Estimates for ideal, clean interfaces

Crystal & Theory & Remark & Ideal work of separation [J m-2] \\
\hline
Rh(001) on Si-ended RuSi(111) (caesium chloride structure) & surrogate r2SCAN+rVV10 & this method has passed no lab check, and failed one on pairs that react & 4.88 \\
La(111) in contact with NiSi(111) & surrogate r2SCAN+rVV10 & this method has passed no lab check, and failed one on pairs that react & 3.02 \\
IrF$_{3}$(0001) on a ZnTiO$_{3}$(0001) substrate & surrogate r2SCAN+rVV10 & - & 2.16 \\
HfSiS(001) on an YCo$_{5}$(0001) substrate & surrogate r2SCAN+rVV10 & - & 2.07 \\
BAs(111)B on a BaTiSi$_{3}$O$_{9}$(0001) substrate & surrogate r2SCAN+rVV10 & - & 1.31 \\
Ag(111) on a Ti$_{2}$C(111) substrate & surrogate r2SCAN+rVV10 & - & 3.27 \\
Ba(110) in contact with HfGeO$_{4}$(112) & surrogate r2SCAN+rVV10 & this method failed a lab check: a work of adhesion's change between two substrates & 2.39 \\
Pnma Ni3B(011) on R-3c Ti2O3(01-12) & surrogate r2SCAN+rVV10 & - & 2.57 \\